Approximate values from a learned model for possibly hypothetical materials (not first-principles results)

When a (001) slab of ULa2O6 (C2/m, No. 12) (from the bulk band edges) is calculated with ML-r2SCAN+rVV10, the ionization potential is 5.9 eV.
We ran ML-DFT-r2SCAN on Ta5Al3Si6Ni2Pt (P4/mmm, No. 123) and found that its bulk modulus is 197 GPa.
We ran ML-r2SCAN+rVV10 on glassy In-Si-Mg-O (cation ratio In:Si:Mg = 60:35:5) (remark: a learned potential made the glass) and found that its formation energy is -2.3 eV/atom.
We ran ML-r2SCAN+rVV10 with HSE06 band edges on Im-3m Cr(110) on I4/mmm Ba2SnO4(001) (remark: this method failed a lab check) and found that its electron barrier is 0.7 eV.
We ran ML-DFT-r2SCAN on Sr2InN (Cmcm, No. 63) and found that its bulk modulus is 40 GPa.
When O vacancy in Cs2SrO2 (I4/mmm) is calculated with ML-DD-RSH-CAM (remark: further charges may be stable), the transition level above valence band (+1/0) is 4.1 eV.
When Co2CuGe3 (P21) is calculated with ML-DFT-r2SCAN, the bulk modulus is 154 GPa.
When a-Al2O3 covered by largely disordered Al3Y is calculated with ML-DFT-r2SCAN (remark: a learned potential made the glass; this method failed a lab check), the effective work function is 3.5 eV.
When the interface between CuAu (101) and Li3PO4 (010) is calculated with ML-r2SCAN+rVV10 with HSE06 band edges, the electron barrier is 4.7 eV.
When MoReTc2 (P42/mmc, No. 131) is calculated with ML-r2SCAN, quasi-harmonic to first order, the mean linear thermal expansion at 300 K by r2SCAN is 6 10⁻⁶/K.
We ran ML-DFT-r2SCAN on LiCa3MoIrO8 (Cm, No. 8) and found that its estimated band gap is 0.5 eV.
We ran ML-DFT-r2SCAN on the (311) surface of Zr2Al13V8Fe4Ge (Cmmm) and found that its surface energy is 2.0 J/m².
When glassy hafnium-nickel-silicon-hydrogen (32 at.% Hf, 4 at.% Ni, 61 at.% Si and 3 at.% H, mass density 2.392 g cm⁻³) is calculated with ML-r2SCAN+rVV10 (remark: a learned potential made the glass), the Young's modulus is 136 GPa.
When a (130) slab of Ga2Te3 (Imm2, No. 44) (from the bulk band edges) is calculated with ML-DFT-HSE06, the ionization potential is 5.4 eV.
When MgZr3Sc9Ni6 (P4/mmm, No. 123) is calculated with ML-DFT-r2SCAN, the estimated band gap is 0.0 eV.
When a (211) slab of Ba5Ge2As (I4/mcm, No. 140) is calculated with ML-DFT-r2SCAN, the work function is 2.2 eV.
When a neutral O vacancy in Y3Al5O12 (R-3m) (O-rich) is calculated with ML-DFT-r2SCAN, the defect formation energy is 6.8 eV.
When phosphorus-site carbon (CP) in SrIn2P2 (P63/mmc, No. 194) is calculated with ML-DD-RSH-CAM (remark: further charges may be stable), the transition level above valence band (+1/0) is 0.0 eV.
When Sc6PS2 (C2/m) is calculated with ML-rev-vdW-DF2, the energy of formation is -1.3 eV per atom.
We ran an ML model of a dielectric-dependent hybrid with spin–orbit coupling on a PbZrO3/LaAl0.5Y0.5O3 heterostructure (substrate: NdScO3(001)) (remark: this method failed a lab check) and found that its electron barrier from the first layer into the second is 2.5 eV.
When MgBeSn2P4 (I-4, No. 82) is calculated with ML-DFT-r2SCAN, the bulk modulus is 70 GPa.
When the CdZnTe2 (001)/Ti3Pt5 interface is calculated with ML-DFT-r2SCAN, the interface energy is 1.0 J/m².
We ran ML-HSE06+D3 on Ag2HgSeI2 (Cmc21) and found that its estimated band gap is 2.2 eV.
We ran ML-r2SCAN+rVV10 on Ta10V7B28C2 (I4/mmm, No. 139) and found that its bulk modulus is 311 GPa.
When the AlGaSb2 (110)/HfH2 interface is calculated with ML-DFT-r2SCAN, the interface energy is 1.0 J/m².
We ran ML-r2SCAN with HSE06 band edges on the H-terminated diamond (111)/CaAu5 interface (remark: this method failed a lab check) and found that its electron barrier is 4.3 eV.
We ran ML-r2SCAN with HSE06 band edges on a manganese vacancy (VMn) in Cu2MnSiS4 (I-42m, No. 121) (at the defect's most favorable μ limit) (remark: further charges may be stable) and found that its formation energy with Fermi level in mid gap is 0.2 eV.
We ran ML-DFT-HSE06 on a (100) slab of CuIn2PSe2 (I-4m2, No. 119) (from the bulk band edges) and found that its ionization potential is 5.3 eV.
We ran ML-RPBE on a (331) slab of Ni2NbSb (Fm-3m, No. 225) and found that its adsorption energy of H by RPBE is -0.5 eV.
When a-SiO2 covered by Mg3Be is calculated with ML-DFT-r2SCAN (remark: a learned potential made the glass), the unrelaxed work of separation is 1.2 J/m².
We ran ML-r2SCAN+U on the (110) surface of Cs2UOI5 (I4mm) and found that its ionization potential is 6.1 eV.
When a (100) slab of HfZrNiRh (F-43m, No. 216) is calculated with an ML model of the study of adsorption in HSE06+D4 (starting from r2SCAN+rVV10's structures), the adsorption energy of CO by HSE06+D4 is -2.6 eV.